Properties predicted by machine learning for real and hypothetical materials (not calculations):

Calculations on Tl<sub>2</sub>PbZnF<sub>6</sub> (#225) with ML-r²SCAN yield a predicted direct gap E<sub>g</sub>,dir with spin-orbit coupling included of 3.7 eV.

With ML-HSE06, we obtain for Rb<sub>2</sub>SrZnF<sub>6</sub> (#225) a predicted direct gap E<sub>g</sub>,dir with spin-orbit coupling included of 7.6 eV.